Machine-learning estimates, not calculations

wurtzite GaN, Li at a site normally held by Ga adjacent to an extra Cl atom between lattice sites by ML-predicted HSE06 (remark: shallow levels aren't counted) -> depth of the +1/0 level below the CBM 2.73 eV
ferroelectric orthorhombic HfO2, Lu_Hf-C_i complex by ML-HSE06 (remark: shallow levels aren't counted) -> CBM-referenced depth of ε(-1/-3) 2.14 eV
Si-I, Bi on Si's site next to interstitial Cu by ML-estimated HSE06 (remark: shallow levels aren't counted) -> +2/+1 level below the conduction band minimum 0.52 eV
α-Al2O3, manganese on the aluminum site beside fluorine replacing an oxygen atom by surrogate HSE06 (remark: shallow levels aren't counted) -> +2/+1 transition level relative to the CBM (downward) 6.43 eV